rhombohedral Ba3La2O9 (space group R-3c, #167) by ML-HSE06 => predicted energy band gap 4.00 eV
monoclinic Rb3Pm2ErTe6 (space group C2/m, #12), Er–Pm antisite pair, charge: 0 by ML-r2SCAN+rVV10 => antisite pair formation energy (nearby sites) -0.03 eV
monoclinic Cu3Te4 (space group C2/m, #12) by ML-r2SCAN+D4 => modulus of rigidity 18.1 GPa
cubic TbHoIr4 (space group F-43m, #216), (111) facet by an ML model of the study of adsorption in HSE06 (starting from r2SCAN's structures) => E_ads(H) from HSE06 -1.10 eV